Values estimated by a neural network (not simulated directly):

Q: What does ML-r2SCAN meta-GGA give for K3TcH8 (P-1)?
A: The effective mass of holes is 20.8 m_e.

Task: estimate the ML-r2SCAN+rVV10, without spin-orbit coupling, averaged at 300 K, over all directions result for tetragonal Sr3Sc2O5Br2 (I4/mmm).
Answer: mean hole effective mass m_h* 1.75 m_e

Task: estimate the ML-r2SCAN+rVV10 result for triclinic C26H26Cd2N4O10 (P-1).
Answer: effective mass of holes 12.5 m_e

Q: What does ML-r2SCAN+U give for orthorhombic Mn2Sn2O5 (Cmcm)?
A: The effective mass of holes is 1.91 m_e.

Q: What does ML-r2SCAN meta-GGA give for orthorhombic KGe2(AsO4)3 (Cmmm)?
A: The effective mass of holes is 2.35 m_e.

Task: estimate the ML-r2SCAN meta-GGA result for orthorhombic Pb3MoF10 (Cmcm).
Answer: effective mass of holes 9.9 m_e

Task: estimate the ML-r2SCAN meta-GGA result for monoclinic Ba2B5O9(OH) (P21/c).
Answer: effective mass of holes 12.6 m_e

Q: What does ML-r2SCAN meta-GGA give for spinel AgIn5S8?
A: The effective mass of holes is 1.71 m_e.

Task: estimate the ML-r2SCAN meta-GGA result for orthorhombic Gd3Lu4ScH8O8 (P212121).
Answer: effective mass of holes 2.44 m_e

Q: What does ML-r2SCAN+rVV10 give for trigonal BaZnS2 (P3m1)?
A: The effective mass of holes is 1.10 m_e.

Q: What does ML-r2SCAN meta-GGA give for rhombohedral Si4TeH12O (R3m)?
A: The effective mass of holes is 3.4 m_e.

Q: What does ML-r2SCAN+rVV10 give for TlYCoS3 (Cmcm)?
A: The effective mass of holes is 2.37 m_e.